Formula, Symmetry, System, Method, Remark, Result
interface between Cr(110) and C-terminated antiperovskite-type Ti3AlC(001), -, -, ML-r2SCAN+rVV10, this method failed a lab check, reversible work per unit area to separate the interface into two free surfaces 3.73 J m⁻²
"a-HfO2 with a Co3Ni metal gate, interfacial oxygen 7 nm⁻²", -, -, ML-DFT-r2SCAN, a learned potential made the glass; this method failed a lab check, effective metal work function 5.34 eV
ZrNi2Ga on c-BN(110), -, -, ML-r2SCAN with HSE06 band edges, this method failed a lab check, barrier height ΦBn 2.83 eV
ordered AlZn0.5Cd0.5BS4, "I-4, no. 82", -, ML-DFT-r2SCAN, -, total (electronic + ionic) dielectric constant 8.4
crystalline MoTiN2 on amorphous SiO2, -, -, ML-DFT-r2SCAN, a learned potential made the glass; this method failed a lab check, effective metal work function 3.60 eV
Cu3Mn2TaO6, C2/m, -, ML-r2SCAN+U, -, bulk modulus B0 128 GPa
Ca2Zn3In4Cu24Rh3, "P3m1, no. 156", -, ML-r2SCAN+rVV10, -, formation energy from the elements -0.11 eV atom⁻¹
Sr4CoSbO8, Cmmm, -, ML-G0W0 with spin-orbit coupling, -, predicted energy band gap 2.92 eV
CdHg3Bi24Te40, Imma, -, ML-r2SCAN+rVV10 and PBEsol+U, -, ion-clamped dielectric constant 23.8
Hf4Zr3N, "P63/m, no. 176", -, ML-DFT-r2SCAN, -, plasma energy 2.26 eV
BaLaNi4Si2, "P-6m2, no. 187", -, ML-DFT-r2SCAN, -, predicted energy band gap 0.00 eV
amorphous Ta0.56Sr0.28Si0.16Ox, -, -, ML-r2SCAN+rVV10, a learned potential made the glass, formation energy -3.15 eV atom⁻¹
MnCoAlB2, Amm2, -, ML-DFT-r2SCAN, -, formation energy from the elements -0.32 eV atom⁻¹
amorphous silicon yttrium oxynitride (Si0.77Y0.23O0.828N0.705), -, -, ML-r2SCAN+rVV10, a learned potential made the glass, formation energy -2.24 eV atom⁻¹
CuIn5Se8, P-42m, -, ML-r2SCAN+rVV10, -, me* 0.127 m_e
Nb2CaPd, P4/mmm, -, ML-DFT-r2SCAN, -, predicted energy band gap 0.00 eV
monolayer GaTe on TaSe2, -, -, ML-r2SCAN+rVV10, -, unrelaxed separation energy per unit area 0.26 J m⁻²
amorphous Te0.7Ge0.11Ga0.1Si0.09, -, -, ML-DFT-HSE06, a learned potential made the glass, predicted E_gap (excl. tail states) 1.38 eV
1T-TaS2/single-layer SnSe2, -, -, ML-r2SCAN+rVV10, -, unrelaxed separation energy per unit area 0.25 J m⁻²
BiAs3Se6, "P21/m, no. 11", -, ML-DFT-HSE06, -, predicted energy band gap 0.94 eV
AgAl5Te8(0 0 1), "P-42m, no. 111", from the bulk band edges, ML-DFT-HSE06, -, ionization energy 5.07 eV
RaNiS2, "Cmcm, no. 63", -, ML-r2SCAN+U, -, shear modulus of elasticity 22.3 GPa
Co2CuAl3(0001), "P-3m1, no. 164", -, an ML model of the study of adsorption in HSE06+D4 (starting from r2SCAN's structures), -, energy of adsorption of hydrogen from D4-corrected HSE06 -0.43 eV
TiRuSi, P63/mmc, -, ML-DFT-r2SCAN, -, formation energy from the elements -0.76 eV atom⁻¹